Estimates for ideal, clean interfaces

Within ML-predicted r2SCAN+rVV10, CuScS2(11-20) with a ZnCl2(010) overlayer is found to have a work of separation of 1.06 J/m². FeSe2(010) with an YPt3(110) overlayer was studied in ML-predicted r2SCAN+rVV10 (remark: this method failed a lab check: work of separation), where its work of separation equals 2.29 J/m². Cu2ZnSnS4(001) with a Cu3Au(100) overlayer was studied in ML-predicted r2SCAN+rVV10 (remark: this method failed a lab check: work of separation), where its work of separation equals 1.73 J/m². Cs2PtCl6(111) with a Bi4Se3(0001) overlayer was studied in ML-predicted r2SCAN+rVV10 (remark: this method failed a lab check: work of separation), where its work of separation equals 0.26 J/m². Within ML-predicted r2SCAN+rVV10, FeRh(100) with a Hf(10-11) overlayer is found to have a work of separation of 4.41 J/m². Within ML-predicted r2SCAN+rVV10, Fm-3m MgS(100) on I4/mmm Bi2O2Se(101) is found to have a work of separation of 0.39 J/m². Within ML-predicted r2SCAN+rVV10, P63/mmc Ta2AlC(0001) on C2/c GdNbO4(110) (remark: this method failed a lab check: work of separation) is found to have a work of separation of 1.77 J/m². Within ML-predicted r2SCAN+rVV10, a CoAl(110)/Si-terminated V3Si(111) stack (remark: this method has passed no lab check, and failed one on pairs that react) is found to have a work of separation of 3.74 J/m².